| Formula | Space group | Case | Functional | Remark | Result |
|---|---|---|---|---|---|
| CuInSeS | Cc | In-site Hf, in the growth that favours it most | ML-r2SCAN with HSE06 band edges | further charges may be stable | formation energy with Fermi level in mid gap 1.0 eV |
| Pd$_{2}$B/GaN(000-1) | - | - | ML-r2SCAN with HSE06 band edges | this method failed a lab check | electron barrier 0.8 eV |
| largely disordered Ir$_{3}$W/a-Al$_{2}$O$_{3}$ gate stack | - | - | ML-r²SCAN | a learned potential made the glass | unrelaxed work of separation 2.1 J/m² |
| Ag$_{3}$Sb/InAlP$_{2}$(110) | - | - | ML-r²SCAN | - | interface energy 0.7 J/m² |
| amorphous Hf36Al35Si29 oxynitride with 41% N | - | - | ML-r2SCAN+rVV10 | a learned potential made the glass | Young's modulus 161 GPa |
| NaCl(100)/GdAlO$_{3}$(001) heterostructure | - | - | ML-r2SCAN+rVV10 with HSE06 band edges | 4f levels left out | valence offset (film less substrate) -1.0 eV |
| Sr$_{3}$Bi$_{4}$Te$_{3}$Br$_{6}$ | P-1 | - | ML-HSE | - | estimated band gap 0.9 eV |
| VTe$_{2}$ | C2/m | Vac$_{Te}$ migration, path: the easiest | ML-r2SCAN+rVV10 on a learned potential's paths | - | migration barrier 0.8 eV |